# ML estimates

Calculations on an antimony atom occupying a tellurium lattice site in Mg6VTe3Se5 (C2) with ML-HSE06 (remark: further charges may be stable) yield a trap level Et − Ev (1−/0) of 1.09 eV.